compound	symmetry	case	functional	remark	result
La2Ni3RhSb4	P-4m2	-	ML-r²SCAN	-	free-carrier plasma frequency 3.46 eV
Li2ZnSnTe4	I-42m	-	ML-r²SCAN	-	isotopically pure average lattice thermal conductivity at 300 K (r2SCAN, BTE) 5.8 W/mK
Ti	P63/mmc	isolated Sb solute atom	ML-r²SCAN	-	dissolution energy from the elemental solute -1.33 eV
Li2HgGeSe4	I-4	(101) surface	ML-r²SCAN	-	surface formation energy 0.34 J/m²
amorphous La-Hf-Zr-O (cation ratio La:Hf:Zr = 41:37:22)	-	-	ML-r2SCAN+rVV10	a learned potential made the glass	mass density 7.17 g/cm^3
cubic perovskite BaZrS3(100) contacted by YAg(110)	-	-	ML-r2SCAN+rVV10 with HSE06 band edges	this method failed a lab check	n-type barrier height -0.56 eV
amorphous indium-arsenic-tellurium (8 at.% In, 9 at.% As and 83 at.% Te)	-	-	ML-r2SCAN+D3	a learned potential made the glass	estimated E_gap (excl. tail states) 0.88 eV
ZrC/ZnO(000-1) metal-semiconductor junction	-	-	ML-r2SCAN with HSE06 band edges	this method failed a lab check	n-type barrier height 0.07 eV